MoYbSi [Pnma, orthorhombic] was studied in ML-r2SCAN, where its stiffness matrix element C33 equals 202 GPa.
Au5SnY3Ba [C2/c, monoclinic] was studied in ML-r2SCAN, where its stiffness matrix element C33 equals 100 GPa.
Within ML-r2SCAN, Rh2Pt4Ga3Mg7 [Cm, monoclinic] is found to have a stiffness matrix element C33 of 167 GPa.
Mn2YbBa3O8 [Amm2, orthorhombic] was studied in ML-r²SCAN+U, where its stiffness matrix element C33 equals 204 GPa.
Within ML-r2SCAN, Ca10Ge6F [I-42m, tetragonal] is found to have a stiffness matrix element C33 of 75 GPa.
Within ML-r²SCAN+rVV10, Ir2Ag3La8Se2S [Pmma, orthorhombic] is found to have a stiffness matrix element C33 of 95 GPa.
Within ML-r2SCAN, ZnZrLaCa [P4mm, tetragonal] is found to have a stiffness matrix element C33 of 61 GPa.
RuFe3B16 [P2/m, monoclinic] was studied in ML-r2SCAN, where its stiffness matrix element C33 equals 578 GPa.
Within ML-r2SCAN, Ti4InGaN2 [P-6m2] is found to have a stiffness matrix element C33 of 287 GPa.
Within ML-r²SCAN+U, Sr2NiHf2O6Cl2 [P2_1/c, monoclinic] is found to have a stiffness matrix element C33 of 116 GPa.
Within ML-r²SCAN+rVV10, Cu2MoO7Cr [P2_1/c, monoclinic] is found to have a stiffness matrix element C33 of 118 GPa.
GaMgNd [I4/mmm, tetragonal] was studied in ML-r2SCAN, where its stiffness matrix element C33 equals 107 GPa.